| formula | symmetry | system | theory | remark | result |
|---|---|---|---|---|---|
| Sc2ZrB6 | P6/mmm | - | ML-r2SCAN | - | bulk resistivity at room temperature 9.0 μΩ cm |
| CeSiI | P-3m1 | - | ML-r2SCAN+rVV10 | - | Drude plasma frequency 1.84 eV |
| junction between In0.1875Al0.5Ga0.3125As0.4375Sb0.5625 and In0.125Al0.75Ga0.125As0.125Sb0.875 on InAs(110) | - | - | ML-HSE06 + spin-orbit coupling | this method failed a lab check | valence band offset Ev(In0.1875Al0.5Ga0.3125As0.4375Sb0.5625) − Ev(In0.125Al0.75Ga0.125As0.125Sb0.875) -0.08 eV |
| Ti3Ni/amorphous Al2O3 stack, with 7 O/nm² at the interface | - | - | ML-r2SCAN | a learned potential made the glass; this method failed a lab check | metal gate effective work function 3.66 eV |
| KGaSe3 | P21/c | - | ML-r2SCAN+rVV10 | - | isotopically pure average lattice thermal conductivity at 300 K (r2SCAN, BTE) 0.53 W m-1 K-1 |
| CrMn2GaC | P4/mmm | (101) face | ML-r2SCAN | - | E_surf 1.87 J m-2 |
| ScSbO4 | P2/c | - | ML-r2SCAN | - | compression modulus 183 GPa |
| Ta2Sn3As3IrO18 | P42nm | at 300 kelvin | ML-r2SCAN+U | - | isotopically pure lattice thermal conductivity 6.9 W m-1 K-1 |